Surrogate-model predictions (not simulated directly):

With ML-DD-r²SCANH with spin-orbit coupling, we obtain for rhombohedral Na6Ti2O7 [R-3, rhombohedral] a predicted E_gap of 7.17 eV.